{"compound": "Pm-3m Pd3Sn(111) on P-3c1 Mg4Ta2O9(0001)", "method": "ML-r2SCAN+rVV10 with HSE06 band edges", "remark": "this method failed a lab check", "hole barrier height [eV]": 2.8}
{"compound": "NbNiGa2O6", "space_group": "C2/c", "method": "ML-r2SCAN+U and HSE06", "optical birefringence": 0.19}
{"compound": "AgCu3Ca2", "space_group": "Cm", "method": "ML-DFT (r2SCAN)", "lowest plasmon energy [eV]": 9}
{"compound": "YSbO4", "space_group": "P2/c", "system": "interstitial O, in the growth that favours it most", "method": "ML-r2SCAN with HSE06 band edges", "remark": "further charges may be stable", "E_form at the VBM (q = +2) [eV]": 1.2}
{"compound": "GaSn2Ti2", "space_group": "Cmmm", "method": "ML-DFT (r2SCAN)", "R at λ = 450 nm [%]": 50}
{"compound": "C18H20In2NiO4", "space_group": "P-1", "method": "ML-DFT (r2SCAN)", "r²SCAN bandgap excluding SOC [eV]": 2.1}
{"compound": "RuZr2Ba", "space_group": "Immm", "method": "ML-DFT (r2SCAN)", "ε″ (interband, 1.5 eV)": 22}
{"compound": "HfSb4S12", "space_group": "I4_1/a", "method": "ML-DFT (r2SCAN)", "equivalent Debye temperature for the first phonon frequency moment [K]": 384}
{"compound": "SnFeRb2Sb4As2", "space_group": "C2", "method": "ML-r2SCAN+rVV10", "cell volume per atom [A^3/atom]": 32}
{"compound": "Cu2Ir", "space_group": "I4/mmm", "method": "ML-DFT (r2SCAN)", "R at λ = 550 nm [%]": 65}
{"compound": "Ta3Au2", "space_group": "I4/mmm", "method": "ML-DFT (r2SCAN)", "vibrational Helmholtz energy A_vib at 200 K [meV atom⁻¹]": -8}
{"compound": "Al4AgSe7", "space_group": "R-3", "method": "ML-DFT (r2SCAN)", "Poisson's ratio ν": 0.34}